# Neural-network predictions for possibly hypothetical materials

When Ba2SiO4 (barium orthosilicate) (I4/mmm) is calculated with ML-DFT-r2SCAN (remark: without LO-TO splitting), the highest zone-center phonon frequency is 610 cm⁻¹. We ran ML-DFT-HSE06 on Mg on La's site in La3BeAlS7 (P63) (remark: further charges may be stable) and found that its transition level above valence band (0/-1) is 0.51 eV. When Sr2Y6Ge10C (Cm) is calculated with ML-DFT-r2SCAN, the formation energy is -0.73 eV per atom. We ran ML-r²SCAN+rVV10 on the barium aluminum telluride BaAl4Te7 (Pmn2_1) and found that its mean electron effective mass is 0.51 electron masses. When a (511) slab of intermetallic W8ZnAl (Cmmm) is calculated with ML-DFT-r2SCAN, the work function is 4.81 eV. When MgZn3Cd2S6 (P1) is calculated with ML-DD-r²SCANH with spin-orbit coupling, the predicted band gap is 3.63 eV. We ran ML-DFT-HSE06 on Cs2PuI2Cl2 (I4/mmm) and found that its predicted band gap is 0.52 eV. When a (112) slab of magnesium copper barium selenide MgCuBa2Se4 (Cm) (from the bulk band edges) is calculated with ML-r²SCAN+rVV10, the ionization potential is 4.65 eV. We ran ML-r²SCAN+rVV10 with HSE06 band edges on the fluorite-type HgF2 (110)/hexagonal MoSe2 (0001) heterointerface and found that its valence offset (film less substrate) is -2.00 eV. We ran ML-r²SCAN+U+rVV10 on ErNi2ScO5 (Cmc21) and found that its static dielectric constant is 17.4. We ran ML-r²SCAN+rVV10 on amorphous gallium magnesium indium zinc oxide (Mg/(Ga+Mg+In+Zn) = 0.3, In/(Ga+Mg+In+Zn) = 0.19, Zn/(Ga+Mg+In+Zn) = 0.15) (remark: a learned potential made the glass) and found that its Young's modulus is 111 GPa. When Sm3Al2Cu3BiSb5 (I-43d) is calculated with ML-DFT-r2SCAN, the electronic permittivity by r2SCAN is 25.2. When the Fe (110)–ZrNCl monolayer interface is calculated with ML-r²SCAN+rVV10, the unrelaxed work of separation is 0.44 J/m². We ran ML-DFT-HSE06 on the titanium vanadium nitride TiVN2 (Fd-3m) and found that its predicted band gap is 0.10 eV. We ran ML-DFT-r2SCAN on ordered La3Br0.6Cl0.4 (Cmce) and found that its formation energy is -0.85 eV per atom. When the gold palladium platinum antimonide Au2PdPtSb2 (I-42d) is calculated with ML-DFT-r2SCAN (remark: without LO-TO splitting), the highest zone-center phonon frequency is 171 cm⁻¹.